Please note that all values here are machine-learned estimates of the indicated method's results, not actual calculations or measurements. Some random noise has been added.

The bulk-to-interface segregation energy obtained with surrogate r2SCAN for an extra Zr atom between lattice sites in the interfacial region of La/Si(001) (remark: an idealized interface) is -1.7 eV.
The table lists the surrogate r2SCAN impurity-modified work of separation for NiAl(110) deposited over 11.0 H atoms per square nanometre on N-ended TaN(10-12) (tungsten carbide structure) (remark: not checked against measurements) as 1.05 J/m2.
Property: neutral-pair binding energy; system: the Ni interstitial as a nearest neighbour of substitutional Ba on the Sn site in rutile SnO2; surrogate HSE06 value: 4.4 eV.
Question: For a film of Ta(110) on TiO2-ended cubic perovskite-type SrTiO3(001) with 1.3e15 N atoms per square centimetre at the interface (remark: this method failed a lab check: a work of adhesion's change between two substrates), what is the relaxed separation energy per unit area in surrogate r2SCAN+rVV10? Answer: 1.21 J/m².
According to surrogate r2SCAN, the relaxed separation energy per unit area for an interface holding 1.1e15 atoms/cm² of S between Co(0001) and X2 oxyorthosilicate-type Y2SiO5(-111) (remark: not checked against measurements) equals about 0.2 J/m2.
What does surrogate r2SCAN+rVV10 give for the relaxed adhesion energy (work per area to split the interface, minimized over which surface keeps the impurity) of Al3Sc(111) deposited over N at 1/4 monolayer coverage on B-ended aluminium diboride-type HfB2(0001) (remark: this method has passed no lab check, and failed one on pairs that react)? 3.37 J/m2.
